At the ML-r²SCAN+rVV10 level, Si-terminated Mo3Si(110) with a V(110) overlayer (remark: this method failed a lab check) shows a W_sep of 4.78 J/m².

At the ML-r²SCAN+rVV10 level, Hf-terminated HfB2(0001) with a TiAl(101) overlayer (remark: this method failed a lab check) shows a W_sep of 4.11 J/m².

At the ML-r²SCAN+rVV10 level, MgF2(100) with a Bi(0001) overlayer (remark: this method failed a lab check) shows a W_sep of 0.19 J/m².

According to ML-r²SCAN+rVV10, Al(111) on VN(110) (rock salt structure) (remark: this method failed a lab check) has a W_sep of 2.90 J/m².

At the ML-r²SCAN+rVV10 level, NaCl(110) with a NiAl(110) overlayer (remark: this method failed a lab check) shows a W_sep of 0.39 J/m².

At the ML-r²SCAN+rVV10 level, Sc(0001) on ZnTiO3(10−14) (ilmenite structure) (remark: this method failed a lab check) shows a W_sep of 3.47 J/m².

According to ML-r²SCAN+rVV10, W-terminated WC(0001) with a RuAl(110) overlayer (remark: this method failed a lab check) has a W_sep of 5.17 J/m².

At the ML-r²SCAN+rVV10 level, N-terminated Ta2N(−12−11) with a Pd(111) overlayer (remark: this method failed a lab check) shows a W_sep of 3.90 J/m².

According to ML-r²SCAN+rVV10, Pt3Sn(111) on NbN(001) (rock salt structure) (remark: this method failed a lab check) has a W_sep of 2.48 J/m².

At the ML-r²SCAN+rVV10 level, W(110) on BaSO4(001) (baryte structure) (remark: this method failed a lab check) shows a W_sep of 0.61 J/m².

According to ML-r²SCAN+rVV10, ThO2(111) with a TiN(001) overlayer (remark: this method failed a lab check) has a W_sep of 0.82 J/m².

At the ML-r²SCAN+rVV10 level, CoO-terminated PtCoO2(01−11) with a Ga(010) overlayer (remark: this method failed a lab check) shows a W_sep of 2.33 J/m².

According to ML-r²SCAN+rVV10, MgO(110) with a Rh(001) overlayer (remark: this method failed a lab check) has a W_sep of 2.22 J/m².

According to ML-r²SCAN+rVV10, LaOBr(001) with a Fe(110) overlayer (remark: this method failed a lab check) has a W_sep of 0.55 J/m².

According to ML-r²SCAN+rVV10, PdCoO2(01−12) with a Ni(001) overlayer (remark: this method failed a lab check) has a W_sep of 2.87 J/m².

According to ML-r²SCAN+rVV10, W2B(101) with an Ir(111) overlayer (remark: this method failed a lab check) has a W_sep of 5.57 J/m².